Estimated by a model fitted to DFT

Ga1 N1, oxygen–magnesium complex (O_i–Mg_Ga); ML-predicted DFT-HSE06; E_bind (EF at the CBM, positive = bound): -0.62 eV
corundum (Al2O3), sodium–copper complex (Na_i–Cu_i); ML-predicted DFT-HSE06; E_bind (neutral pair from neutral constituents, positive = bound): 2.53 eV
β-Ga2O3 in C2/m, interstitial H next to interstitial N; ML-estimated DFT-HSE06; E_bind (H_i (q = +1) + N_i (q = -1) ⇌ (H_i–N_i) (q = 0), positive = bound): 1.53 eV
alpha-quartz GeO2 in #152, carbon–lutetium complex (C_i–Lu_Ge); ML-DFT-HSE06; E_bind (Lu_Ge (q = -1) + C_i (q = 0) ⇌ (Lu_Ge–C_i) (q = -1), positive = bound): 0.97 eV
Ga1 In1 O4 Zn1 in #10, vacancy–rhenium complex (Vac_Zn–Re_Ga), an ordered alloy; ML-DFT-HSE06; E_bind (Re_Ga (q = +2) + Vac_Zn (q = -2) ⇌ (Re_Ga–Vac_Zn) (q = 0), positive = bound): 1.83 eV
zinc-blende GaAs in F-43m, Hf on Ga's site next to Hf on Ga's site; ML-predicted DFT-HSE06; E_bind (Hf_Ga (q = +1) + Hf_Ga (q = +1) + 2 e⁻ ⇌ (Hf_Ga–Hf_Ga) (q = 0), positive = bound): -0.12 eV
CuAu-I ordered InGaAs2 in #115, nitrogen–tin complex (N_i–Sn_In), an ordered alloy; estimated DFT-HSE06; E_bind (EF at midgap, positive = bound): 0.43 eV
α-quartz SiO2 in #154, sodium–cadmium complex (Na_i–Cd_Si); ML-estimated DFT-HSE06; E_bind (neutral pair from neutral constituents, positive = bound): 7.3 eV
h-BN, niobium–sodium complex (Nb_B–Na_B); surrogate DFT-HSE06; E_bind (EF at midgap, positive = bound): 3.23 eV
A-type La2O3, selenium–fluorine complex (Se_O–F_O); ML-estimated DFT-HSE06; E_bind (F_O (q = +1) + Se_O (q = +4) ⇌ (F_O–Se_O) (q = +5), positive = bound): -0.33 eV
Hf1 O2 in #29, defect pair of a vanadium interstitial and aluminum at the hafnium position; surrogate DFT-HSE06; E_bind (Al_Hf (q = 0) + vanadium_i (q = +3) ⇌ (Al_Hf–vanadium_i) (q = +3), positive = bound): 1.02 eV
diamond (C), lithium–sulfur complex (Li_i–S_C); surrogate DFT-HSE06; E_bind (S_C (q = +2) + Li_i (q = +1) ⇌ (S_C–Li_i) (q = +3), positive = bound): -2.17 eV